Compound; Symmetry; Theory; Remark; Result
amorphous Si65Ca35 oxynitride with 34% N; -; ML-r2SCAN+rVV10; a learned potential made the glass; density ρ 2.83 g/cm³
interface of In0.6875Al0.3125As0.6875Sb0.3125 with InxAl1−xAs (x = 0.0625), coherently strained to (001)-oriented Al0.5625Ga0.4375Sb; -; ML-HSE06 with spin–orbit coupling; this method failed a lab check; conduction band step from In0.6875Al0.3125As0.6875Sb0.3125 to In0.0625Al0.9375As 0.34 eV
interface of In0.3125Ga0.6875As0.75Sb0.25 with AlAs, coherently strained to (001)-oriented AlP; -; ML-HSE06 with spin–orbit coupling; this method failed a lab check; valence band step from AlAs to In0.3125Ga0.6875As0.75Sb0.25 1.17 eV
orthorhombic Ba2Ge3Si; Pnma; ML-r2SCAN+rVV10; -; predicted bandgap energy 0.80 eV
Tl2Cd3SeCl12; Pmn21; ML-r2SCAN+rVV10; -; effective hole mass 6.1 mₑ
Ho/Ga2AsSb (110) metal-semiconductor junction; -; ML-r²SCAN; -; interface energy -3.15 J/m^2
triclinic MgIrF6; P-1; ML-PBEsol+U; -; ε_s 5.04
amorphous Si0.29Se0.61S0.1; -; ML-HSE06; a learned potential made the glass; predicted electronic gap not counting tail states 3.01 eV